Machine-learning estimates, not calculations

Compound & Symmetry & Case & Functional & Migration barrier [eV] \\
\hline
AlN & P63mc & As migration by the interstitial mechanism, wurtzite, charge +3 & ML-predicted r²SCAN & 1.58 \\
zinc-blende ZnS & F-43m, no. 216 & vacancy-assisted diffusion of substitutional beryllium on zinc sites, 2- charge state & ML-estimated r²SCAN & 1.53 \\
3C-carborundum & F-43m, no. 216 & calcium interstitial migration, 2+ charge state & ML-r²SCAN & 2.26 \\
tetragonal strontium titanium oxide & I4/mcm, no. 140 & aluminum interstitial migration, 3+ charge state & surrogate r²SCAN & 0.95 \\
SnO & P4/nmm & Be migration by the interstitial mechanism, tetragonal, charge +2 & estimated r²SCAN & 0.73 \\
ordered ferroelectric Hf0.5Zr0.5O2 & Pc, no. 7 & iron interstitial migration, 1+ charge state & ML-estimated r²SCAN & 2.11 \\
ZnTe & F-43m & C migration by the vacancy mechanism, zinc-blende, on Te's site, paired with a vacancy of Te, charge 0 & ML-estimated r²SCAN & 1.89 \\
wurtzite beryllium monoxide & P6_3mc, no. 186 & iron interstitial migration, 1+ charge state & ML-predicted r²SCAN & 0.85 \\